| crystal | functional | remark | predicted E$_{Tauc}$ [eV] |
|---|---|---|---|
| amorphous silicon aluminum boron oxide (Al/(Si+Al+B) = 0.06, B/(Si+Al+B) = 0.06) | ML-r²SCAN with HSE06's shift | a learned potential made the glass; this method failed a lab check | 7.80 |
| amorphous AlSrTiHfO$_x$ (Al:Sr:Ti:Hf = 57:16:15:12) | ML-r²SCAN with HSE06's shift | a learned potential made the glass; this method failed a lab check | 4.63 |
| amorphous Ti76Lu24 oxide | ML-r²SCAN with HSE06's shift | a learned potential made the glass; this method failed a lab check | 4.15 |
| amorphous Hf-La-Y-O-N (cation ratio Hf:La:Y = 62:21:17, N/(N+O) = 0.24) | ML-r²SCAN with HSE06's shift | a learned potential made the glass; this method failed a lab check | 3.73 |
| amorphous AlMgTiO$_x$ (Al:Mg:Ti = 65:24:11) | ML-r²SCAN with HSE06's shift | a learned potential made the glass; this method failed a lab check | 4.47 |
| amorphous ZrLaO$_x$ (Zr:La = 55:45) | ML-r²SCAN with HSE06's shift | a learned potential made the glass; this method failed a lab check | 5.21 |
| amorphous TiTaBiO$_x$ (Ti:Ta:Bi = 63:29:8) | ML-r²SCAN with HSE06's shift | a learned potential made the glass; this method failed a lab check | 4.04 |
| amorphous SiAlBaO$_x$ (Si:Al:Ba = 43:37:20) | ML-r²SCAN with HSE06's shift | a learned potential made the glass; this method failed a lab check | 6.24 |